Estimated by a model fitted to DFT

Im-3m Cr(100) on Pm-3m BaMoO3(100) | ML-predicted r2SCAN+rVV10 | work of separation per unit area: 4 J/m^2
orthorhombic ZrGe2(010) covered by fcc Pt(100) | ML-predicted r2SCAN+rVV10 | work of separation per unit area: 4.5 J/m^2
CaFe2O4-type SrIn2O4(100) covered by rhombohedral KLaO2(0001) | ML-predicted r2SCAN+rVV10 | work of separation per unit area: 1.2 J/m^2
NaCl-type ThGe(100) covered by tetragonal Ti4O5(100) | ML-predicted r2SCAN+rVV10 | work of separation per unit area: 1.9 J/m^2
oP10-CrB4(101) covered by hexagonal YB2(11-20) | ML-predicted r2SCAN+rVV10 | work of separation per unit area: 3.5 J/m^2
trigonal Pr2O3(01-11) covered by orthorhombic IrGe(001) | ML-predicted r2SCAN+rVV10 (remark: this method failed a lab check: work of separation) | work of separation per unit area: 1.5 J/m^2
hexagonal LiO(11-20) covered by tetragonal MoO2(101) | ML-predicted r2SCAN+rVV10 (remark: this method failed a lab check: work of separation) | work of separation per unit area: 1.9 J/m^2
Pm-3m LuPd(110) on I41md TaAs(001) | ML-predicted r2SCAN+rVV10 | work of separation per unit area: 3.3 J/m^2
Fm-3m Al(111) on Pm-3m CsPbCl3(110) | ML-predicted r2SCAN+rVV10 (remark: this method failed a lab check: work of separation) | work of separation per unit area: 0.3 J/m^2
Cmcm Hf3AlN(001) on C2/m NiPS3(001) | ML-predicted r2SCAN+rVV10 (remark: this method failed a lab check: work of separation) | work of separation per unit area: 2.6 J/m^2
orthorhombic TiSi(210) covered by β-WP2(010) | ML-predicted r2SCAN+rVV10 | work of separation per unit area: 2.5 J/m^2
orthorhombic InI(010) covered by rock-salt LuN(100) | ML-predicted r2SCAN+rVV10 | work of separation per unit area: 0.6 J/m^2
Pnma PdSi(101) on P213 PtAl(100) | ML-predicted r2SCAN+rVV10 | work of separation per unit area: 2.5 J/m^2
Pb(111) on calcite-structured CaCO3(10−14) | ML-predicted r2SCAN+rVV10 (remark: this method failed a lab check: a work of adhesion's change between two substrates) | interface separation energy: 0.4 J/m^2
D03 LaMg3(110) covered by hexagonal Ru2B3(10-10) | ML-predicted r2SCAN+rVV10 | work of separation per unit area: 3.3 J/m^2
orthorhombic Sr2Nb2O7(010) covered by L10 MnPt(110) | ML-predicted r2SCAN+rVV10 (remark: this method failed a lab check: work of separation) | work of separation per unit area: 1.1 J/m^2
orthorhombic KNbO3(100) covered by fcc Cu(100) | ML-predicted r2SCAN+rVV10 (remark: this method failed a lab check: work of separation) | work of separation per unit area: 0.4 J/m^2
Fm-3m Au(111) on Pm-3n W(110) | ML-predicted r2SCAN+rVV10 | work of separation per unit area: 4 J/m^2
Pm-3m ScRh3(110) on P6/mmm CoSn(10-10) | ML-predicted r2SCAN+rVV10 | work of separation per unit area: 3.4 J/m^2
hexagonal Cd(10-11) covered by hexagonal Tm(0001) | ML-predicted r2SCAN+rVV10 | work of separation per unit area: 2.3 J/m^2
CsCl-type NdHg(100) covered by cubic TiC(100) | ML-predicted r2SCAN+rVV10 | work of separation per unit area: 2.3 J/m^2
chalcopyrite MgGeAs2(001) covered by orthorhombic CoB(110) | ML-predicted r2SCAN+rVV10 (remark: this method failed a lab check: work of separation) | work of separation per unit area: 2.5 J/m^2
tetragonal WSi2(001) covered by orthorhombic Nb3B4(001) | ML-predicted r2SCAN+rVV10 | work of separation per unit area: 5 J/m^2
NiAl(110) on ZrO2(101) (tetragonal zirconia type) | ML-predicted r2SCAN+rVV10 (remark: this method failed a lab check: a work of adhesion's change between two substrates) | interface separation energy: 1 J/m^2
monoclinic TaAs2(20-1) covered by antifluorite Rh2P(111) | ML-predicted r2SCAN+rVV10 | work of separation per unit area: 2.3 J/m^2
tetragonal TaO2(100) covered by fcc Al(110) | ML-predicted r2SCAN+rVV10 | work of separation per unit area: 1.5 J/m^2
Fm-3m Ag(100) on R-3m Sr2NBr(10-14) | ML-predicted r2SCAN+rVV10 (remark: this method failed a lab check: work of separation) | work of separation per unit area: 0.9 J/m^2
tetragonal TaO2(100) covered by cubic NbO(110) | ML-predicted r2SCAN+rVV10 | work of separation per unit area: 1.4 J/m^2
tetragonal ZrO2(001) covered by orthorhombic Ca2Sn(001) | ML-predicted r2SCAN+rVV10 | work of separation per unit area: 1.2 J/m^2
Rh(111) on ZrO2(110) (polar orthorhombic hafnia type) | ML-predicted r2SCAN+rVV10 (remark: this method failed a lab check: a work of adhesion's change between two substrates) | interface separation energy: 1.8 J/m^2
Pm-3m TiRe(111) on Pm-3m HoRh(110) | ML-predicted r2SCAN+rVV10 | work of separation per unit area: 3.7 J/m^2
cubic LaP(100) covered by hexagonal AlN(10-10) | ML-predicted r2SCAN+rVV10 | work of separation per unit area: 1.1 J/m^2